All results below come from a machine-learned surrogate that estimates what the named method would give; none is a calculation or measurement. Some random noise has been added.

The surrogate hybrid DFT (HSE06) value of the E_bind for neutral defects (positive if bound) for a vacancy on the O sublattice adjacent to a Fe-on-Ti substitution (VO–FeTi) in anatase titanium dioxide is 3.2 eV.
The short answer is that the surrogate hybrid DFT (HSE06) complex binding energy (neutral defects, energy cost of separating the pair) for the Hf–Ag complex (Hf(Al)–Ag(i)) in rhombohedral lanthanum aluminate is 0.8 eV.
If you need the pairing energy (energy cost of separating the pair) for neutral defects for Br on As's site next to Na on Ga's site in zinc-blende GaAs (F-43m), surrogate hybrid DFT (HSE06) gives about 2.67 eV.
Density functional theory with surrogate hybrid DFT (HSE06) puts the binding energy (positive if they attract) (between neutral defects) for S on C's site next to interstitial Hf in 3C-SiC (F-43m) at -0.3 eV.
Entry for the (Ni_i–Va_O) defect complex in α-quartz GeO2 (P3_121): surrogate hybrid DFT (HSE06) binding energy (positive if they attract) (between neutral defects) = about 2.8 eV.
In the surrogate hybrid DFT (HSE06) description of the nickel–hydrogen complex (Niᵢ–Hᵢ) in cuprite (red copper oxide), the Eb for neutral defects (energy released on pairing) is 2.05 eV.
Next is a substitutional boron impurity at the titanium site next to a substitutional vanadium impurity at the titanium site in tetragonal TiSrO3, where surrogate hybrid DFT (HSE06) puts the association energy (neutral pair from neutral constituents, isolated defects minus complex) at 3.0 eV.
Next is As on F's site next to Sn on Ca's site in CaF2 (Fm-3m), where surrogate hybrid DFT (HSE06) puts the E_b (neutral defects, energy cost of separating the pair) at 5.5 eV.
The predicted binding energy (positive if they attract) (between neutral defects) for the B–Sn complex (B_i–Sn_Si) in alpha-quartz silica, using surrogate hybrid DFT (HSE06), is 1.2 eV.
Using surrogate hybrid DFT (HSE06), we find that the complex binding energy (neutral defects, positive if bound) for the H–S complex (H_O–Sᵢ) in cuprite (cuprous oxide) is 1.6 eV.
As for the B_{i}-Fe_{Zr} associate in monoclinic zirconia (P2_1/c, #14), the binding energy (positive if they attract) (between neutral defects) with surrogate hybrid DFT (HSE06) comes out at 5.9 eV.
